Surrogate-model predictions

Calculations on the K<sub>i</sub>–Hf<sub>i</sub> pair in baddeleyite-type hafnium(IV) oxide with ML-HSE06 hybrid DFT yield a pairing energy (Fermi energy at mid-gap, > 0 is attractive) of -0.6 eV.

Calculations on diffusion of tellurium-site fluorine via tellurium vacancies in zinc-blende ZnTe (charge state -1) with ML-r2SCAN meta-GGA yield a migration barrier of 2.1 eV.